At the ML-r2SCAN meta-GGA level, Zr₃TiZn₇Sn₂ [I4/mcm] shows a shear modulus of elasticity of 58 GPa.
According to ML-r2SCAN meta-GGA, ScAu₂Zn₄ [P4₂/mnm] has a shear modulus of elasticity of 24.2 GPa.
At the ML-r2SCAN meta-GGA level, HfSb [Cmcm] shows a shear modulus of elasticity of 59 GPa.
At the ML-DFT (PBEsol) level, Y₆Zn₃Os₃W₂O₂₄ [P2₁/c] shows a shear modulus of elasticity of 69 GPa.